Task: estimate the ML-r²SCAN with HSE06's shift result for Ta₀.₄₂Al₀.₂₇Hf₀.₁₇La₀.₁₄O₂ glass (remark: a learned potential made the glass; this method failed a lab check).
Answer: predicted Tauc gap energy E_T 4.98 eV

Q: What does ML-r²SCAN with HSE06's shift give for Ta₀.₈₅Ge₀.₀₈Ti₀.₀₇O₂.₄₂ glass (remark: a learned potential made the glass; this method failed a lab check)?
A: The predicted Tauc gap energy E_T is 4.60 eV.

Q: What does ML-r²SCAN with HSE06's shift give for Al₀.₄₇Y₀.₃₁Si₀.₂₂O₁.₆₁ glass (remark: a learned potential made the glass; this method failed a lab check)?
A: The predicted Tauc gap energy E_T is 6.09 eV.

Task: estimate the ML-r²SCAN with HSE06's shift result for As₀.₁Sb₀.₄₃Te₀.₂₄Se₀.₂₃ glass (remark: a learned potential made the glass; this method failed a lab check).
Answer: predicted Tauc gap energy E_T 0.68 eV

Q: What does ML-r²SCAN with HSE06's shift give for amorphous Bi87Al13 oxide (remark: a learned potential made the glass; this method failed a lab check)?
A: The predicted Tauc gap energy E_T is 3.08 eV.

Task: estimate the ML-r²SCAN with HSE06's shift result for As₀.₂₆Se₀.₆₆S₀.₀₈ glass (remark: a learned potential made the glass; this method failed a lab check).
Answer: predicted Tauc gap energy E_T 1.56 eV

Q: What does ML-r²SCAN with HSE06's shift give for amorphous Hf52B48 oxide (remark: a learned potential made the glass; this method failed a lab check)?
A: The predicted Tauc gap energy E_T is 5.89 eV.

Task: estimate the ML-r²SCAN with HSE06's shift result for Ga₀.₅₄Ti₀.₄₆O₁.₇₃ glass (remark: a learned potential made the glass; this method failed a lab check).
Answer: predicted Tauc gap energy E_T 4.25 eV

Task: estimate the ML-r²SCAN with HSE06's shift result for Hf₀.₁₅As₀.₀₇Se₀.₇₈ glass (remark: a learned potential made the glass; this method failed a lab check).
Answer: predicted Tauc gap energy E_T 1.57 eV

Q: What does ML-r²SCAN with HSE06's shift give for Ge₀.₄₃Te₀.₅Se₀.₀₇ glass (remark: a learned potential made the glass; this method failed a lab check)?
A: The predicted Tauc gap energy E_T is 0.41 eV.

Task: estimate the ML-r²SCAN with HSE06's shift result for amorphous Sb76Te24 (remark: a learned potential made the glass; this method failed a lab check).
Answer: predicted Tauc gap energy E_T 0.27 eV

Task: estimate the ML-r²SCAN with HSE06's shift result for Ta₀.₆₅Zr₀.₂₆Al₀.₀₉O₂.₂₈ glass (remark: a learned potential made the glass; this method failed a lab check).
Answer: predicted Tauc gap energy E_T 4.77 eV

Task: estimate the ML-r²SCAN with HSE06's shift result for amorphous Ta57Hf25Zr18 oxide (remark: a learned potential made the glass; this method failed a lab check).
Answer: predicted Tauc gap energy E_T 4.78 eV

Q: What does ML-r²SCAN with HSE06's shift give for Ta₀.₆₂Ge₀.₁₃Hf₀.₁₃Ti₀.₁₂O₂.₃₁ glass (remark: a learned potential made the glass; this method failed a lab check)?
A: The predicted Tauc gap energy E_T is 4.56 eV.

Task: estimate the ML-r²SCAN with HSE06's shift result for Ge₀.₂₆Te₀.₆₆S₀.₀₈ glass (remark: a learned potential made the glass; this method failed a lab check).
Answer: predicted Tauc gap energy E_T 0.62 eV

Task: estimate the ML-r²SCAN with HSE06's shift result for Ni₀.₁₄Si₀.₄₉Te₀.₂₅S₀.₁₂ glass (remark: a learned potential made the glass; this method failed a lab check).
Answer: predicted Tauc gap energy E_T 1.28 eV

Q: What does ML-r²SCAN with HSE06's shift give for Ge₀.₂₇As₀.₁₅Te₀.₃₆Se₀.₂₂ glass (remark: a learned potential made the glass; this method failed a lab check)?
A: The predicted Tauc gap energy E_T is 0.80 eV.

Q: What does ML-r²SCAN with HSE06's shift give for amorphous Ta60Y40 oxide (remark: a learned potential made the glass; this method failed a lab check)?
A: The predicted Tauc gap energy E_T is 4.89 eV.

Task: estimate the ML-r²SCAN with HSE06's shift result for Hf₀.₄₇Si₀.₃₂Ti₀.₂₁O₂ glass (remark: a learned potential made the glass; this method failed a lab check).
Answer: predicted Tauc gap energy E_T 4.41 eV

Task: estimate the ML-r²SCAN with HSE06's shift result for Zr₀.₄₅W₀.₂₈Hf₀.₁₆Si₀.₁₁O₂.₂₈ glass (remark: a learned potential made the glass; this method failed a lab check).
Answer: predicted Tauc gap energy E_T 4.31 eV

Task: estimate the ML-r²SCAN with HSE06's shift result for Ga₀.₇₇P₀.₂₃O₁.₇₃ glass (remark: a learned potential made the glass; this method failed a lab check).
Answer: predicted Tauc gap energy E_T 4.25 eV

Task: estimate the ML-r²SCAN with HSE06's shift result for amorphous Sb62Si7Ag31 (remark: a learned potential made the glass; this method failed a lab check).
Answer: predicted Tauc gap energy E_T 0.30 eV

Q: What does ML-r²SCAN with HSE06's shift give for Y₀.₅₉La₀.₁₈Ti₀.₁₇In₀.₀₆O₁.₅₉ glass (remark: a learned potential made the glass; this method failed a lab check)?
A: The predicted Tauc gap energy E_T is 4.59 eV.

Q: What does ML-r²SCAN with HSE06's shift give for Ta₀.₄₅Sr₀.₄₃Mg₀.₁₂O₁.₆₈ glass (remark: a learned potential made the glass; this method failed a lab check)?
A: The predicted Tauc gap energy E_T is 5.18 eV.

Task: estimate the ML-r²SCAN with HSE06's shift result for Si₀.₅Zr₀.₃₁La₀.₁₉O₁.₉ glass (remark: a learned potential made the glass; this method failed a lab check).
Answer: predicted Tauc gap energy E_T 5.77 eV

Task: estimate the ML-r²SCAN with HSE06's shift result for amorphous Mo60Hf40 oxide (remark: a learned potential made the glass; this method failed a lab check).
Answer: predicted Tauc gap energy E_T 4.03 eV

Task: estimate the ML-r²SCAN with HSE06's shift result for amorphous Ag31S69 (remark: a learned potential made the glass; this method failed a lab check).
Answer: predicted Tauc gap energy E_T 1.16 eV

Q: What does ML-r²SCAN with HSE06's shift give for Sn₀.₆₂Zn₀.₂₃Si₀.₁₅O₁.₇₇ glass (remark: a learned potential made the glass; this method failed a lab check)?
A: The predicted Tauc gap energy E_T is 2.56 eV.

Q: What does ML-r²SCAN with HSE06's shift give for Al₀.₅₃Ta₀.₄₇O₁.₉₇ glass (remark: a learned potential made the glass; this method failed a lab check)?
A: The predicted Tauc gap energy E_T is 4.90 eV.

Q: What does ML-r²SCAN with HSE06's shift give for Sb₀.₁₆Se₀.₇₄S₀.₁ glass (remark: a learned potential made the glass; this method failed a lab check)?
A: The predicted Tauc gap energy E_T is 1.29 eV.

Q: What does ML-r²SCAN with HSE06's shift give for amorphous Ge46Lu36Al18 oxynitride with 50% N (remark: a learned potential made the glass; this method failed a lab check)?
A: The predicted Tauc gap energy E_T is 3.55 eV.

Q: What does ML-r²SCAN with HSE06's shift give for B₀.₄₅Si₀.₄₄Ge₀.₁₁O₁.₇₈ glass (remark: a learned potential made the glass; this method failed a lab check)?
A: The predicted Tauc gap energy E_T is 6.76 eV.